Properties predicted by machine learning for possibly hypothetical materials (not first-principles results)

## YZnPO (R-3m), nitrogen replacing oxygen (N_O)
ML-DD-RSH-CAM results
remark: further charges may be stable
trap level E_t − E_v (0/−1): 0.00 eV

## Li4GeP10 (R3m), interstitial Cu
ML-r2SCAN with HSE06 band edges results
remark: further charges may be stable
trap level E_t − E_v (0/−1): 1.33 eV